Estimates for ideal, clean interfaces

With estimated r2SCAN+rVV10, we obtain for HgF2(110) [Fm-3m] with a TiSb2(112) [I4/mcm] overlayer (remark: this method failed a lab check: work of separation) a separation work of 2.49 J m-2.
With estimated r2SCAN+rVV10, we obtain for CeO2(110) [Fm-3m] with a CaO2(001) [I4/mmm] overlayer a separation work of 0.83 J m-2.
Calculations on Dy(10-10) [P6_3/mmc] with a Sr(0001) [P6_3/mmc] overlayer with estimated r2SCAN+rVV10 yield a separation work of 1.2 J m-2.
Calculations on Fm-3m Al(110) on Pnma LaRhO3(001) with estimated r2SCAN+rVV10 (remark: this method failed a lab check: work of separation) yield a separation work of 3.61 J m-2.
With estimated r2SCAN+rVV10, we obtain for Co(0001) on B-ended NbB2(0001) (aluminium diboride structure) (remark: this method has passed no lab check, and failed one on pairs that react) an ideal work of separation (W_sep) of 4.7 J m-2.
Calculations on SnO2(100) [P4_2/mnm] with a Ta2B(101) [I4/mcm] overlayer with estimated r2SCAN+rVV10 (remark: this method failed a lab check: work of separation) yield a separation work of 3.61 J m-2.
With estimated r2SCAN+rVV10, we obtain for CaI2(0001) [P-3m1] with a SiC(110) [F-43m] overlayer a separation work of 0.24 J m-2.
Calculations on CdGeAs2(100) [I-42d] with a LiRhO2(10-14) [R-3m] overlayer with estimated r2SCAN+rVV10 yield a separation work of 1.26 J m-2.
With estimated r2SCAN+rVV10, we obtain for ScNbO4(010) [P2/c] with a Hf(10-10) [P6_3/mmc] overlayer (remark: this method failed a lab check: work of separation) a separation work of 2.38 J m-2.
With estimated r2SCAN+rVV10, we obtain for GeO2(10-11) [P3_121] with a ThN(110) [Fm-3m] overlayer (remark: this method failed a lab check: work of separation) a separation work of 3.43 J m-2.
With estimated r2SCAN+rVV10, we obtain for P6/mmm ScB2(0001) on F-43m InAs(111)A (remark: this method failed a lab check: work of separation) a separation work of 2.43 J m-2.
Calculations on the CuZn(110)/BiOCl(001) (matlockite structure) interface with estimated r2SCAN+rVV10 (remark: this method failed a lab check: a work of adhesion's change between two substrates) yield an ideal work of separation (W_sep) of 0.3 J m-2.